# Properties predicted by machine learning for possibly hypothetical materials (not simulated directly)

formula & method & minimum interfacial distance [Å] \\
\hline
orthorhombic PdS2 (001)/orthorhombic BaCO3 (001) stack & ML-r2SCAN+rVV10 & 3.13 \\